These calculated values have been blurred a little, so none is exact

Q: What does approximate HSE06 give for a complex of As at a Si site and a F atom at an interstitial site in 4H-SiC?
A: The E(+2/0) − E_VBM is 1.14 eV.

Task: estimate the approximate HSE06 result for Nb on the Hf site next to a Sc_Hf substitution in monoclinic HfO2.
Answer: ε(+1/0) referenced to the valence band edge -0.11 eV

Task: estimate the approximate HSE06 result for O substituting for N next to the C-on-N substitution in β-Si3N4 (remark: C_N–O_N(-2) has rearranged away from the named sites; the host may rearrange around C_N–O_N(-2); the host may rearrange around O_N(-3); some electrons of O_N(-3) may be the host's own).
Answer: binding energy at E_F = the conduction band's bottom -1.57 eV

Q: What does approximate HSE06 give for the first-neighbour pair formed by Si on the Al sublattice and the B-on-Al substitution in wurtzite AlN?
A: The charge-neutral pair binding energy is 0.61 eV.

Q: What does approximate HSE06 give for a Ti atom occupying an Al site beside Si at an Al site in α-Al2O3?
A: The binding energy of the pair in charge state 0 is 0.79 eV.

Q: What does approximate HSE06 give for Ge migration by the interstitial mechanism in Ga2O3 [C2/m] (β-phase, charge +2)?
A: The energy barrier for diffusion (excluding formation) (along [0 1 0]) is 0.91 eV.

Task: estimate the approximate HSE06 result for a single Na atom replacing Sr and a single O vacancy side by side in tetragonal SrTiO3 (remark: sensitive to the host's soft mode; the perfect host can distort, which the reference lacks).
Answer: binding energy (positive if they attract) (Na_Sr(-1) + v_O(+2) → Na_Sr–v_O(+1)) -0.25 eV

Q: What does approximate HSE06 give for the Be_Ga-H_i pair in wurtzite GaN?
A: The binding energy evaluated at the valence band's top is 1.42 eV.

Task: estimate the approximate HSE06 result for F on O's site next to Zn on In's site in bixbyite In2O3.
Answer: binding energy (positive if they attract) (F_O(+1) + Zn_In(-1) → F_O–Zn_In(0)) 0.87 eV

Task: estimate the approximate HSE06 result for a nearest-neighbor pair of zinc substituting for silicon and germanium replacing a silicon atom in silicon.
Answer: (0/-1) level measured from the valence band maximum 0.41 eV

Task: estimate the approximate HSE06 result for the F_O-Sr_La complex in hexagonal La2O3 [P-3m1] (remark: a level of F_O(0) may be missing).
Answer: neutral binding energy 4.34 eV

Q: What does approximate HSE06 give for the P interstitial, q = -1 in garnet Y3Al5O12 (remark: In r2SCAN a form with the displaced host atom further from the guest, or the host further rearranged, lies up to 0.3 eV below the lowest compact form)?
A: The hopping barrier for long-range diffusion (in all three dimensions) is 0.37 eV.